Learned estimates of DFT results (not calculations)

Crystal, Functional, Remark, Formation energy [eV/atom]
"Al–Si–O–N glass (20.6 at.% Al, 19.8 at.% Si, 37.5 at.% O and 22 at.% N)", ML-r2SCAN meta-GGA, a learned potential made the glass, -2.25